Compound, Space group, Theory, Formation enthalpy [eV atom⁻¹]
Mo₇C, Pmc2₁, ML-r2SCAN, 0.03